Estimates, from a fitted model

RbGdZnS2.4O0.6 has an ML-estimated band gap of 3.6 electronvolts at room temperature. Rb4Sn2Ag7 has an ML-estimated phonon thermal conductivity of 0.35 W/(m K) at room temperature.